Surrogate-model predictions

Calculations on an AcH₂(111) (Fm3̄m)/BiI₃(011̄2) (R3̄) stack with ML-estimated r2SCAN+rVV10 (remark: this method failed a lab check: work of separation) yield a work of separation W_sep of 1.5 J/m^2.